A fitted model's guesses for possibly hypothetical materials.

With ML-DFT (r2SCAN), we obtain for O$_{2}$FeAl (P4/mmm) (remark: without LO-TO splitting) an ω$_{max}$(Γ) of 688 cm-1. Calculations on an AlB2-type YSi$_{2}$(10-10) contact to Sb$_{2}$Te$_{2}$Se(0001) with ML-r2SCAN+rVV10 with HSE06 band edges (remark: this method failed a lab check) yield an n-SBH of -0.2 eV. With ML-hybrid DFT (HSE06), we obtain for TlSbW$_{2}$O$_{8}$ (C2/c) a predicted energy gap of 3.7 eV. Calculations on a-In$_{31}$Na$_{12}$Se$_{57}$ with ML-r2SCAN with HSE06's shift (remark: a learned potential made the glass; this method failed a lab check) yield a predicted Tauc gap of 1.5 eV.